# Neural-network predictions for possibly hypothetical materials (not first-principles results)

We ran ML-r2SCAN on the crystalline HfV/a-HfO2 interface, interfacial oxygen 4.5 nm⁻² (remark: a learned potential made the glass) and found that its unrelaxed work of separation is 3.48 J/m².

We ran ML-r2SCAN on the AuBa/a-Al2O3 interface (remark: a learned potential made the glass) and found that its unrelaxed work of separation is 1.70 J/m².